Surrogate-model predictions

Q: What does ML-predicted DFT-HSE06 give for Mg on Hf's site next to P on O's site in monoclinic HfO2 (space group P21/c) (remark: shallow levels aren't counted)?
A: The transition level below conduction band (+5/+3) is 4.42 eV.